Estimated by a model fitted to DFT

MgCu2-type YPt$_2$(111)/tetragonal BiOCl(001) interface by ML-predicted r2SCAN+rVV10 (remark: this method failed a lab check: work of separation) → work of separation 1.1 J/m²
tetragonal LaCuOS(001)/cubic InAs(100) interface by ML-predicted r2SCAN+rVV10 → work of separation 1.4 J/m²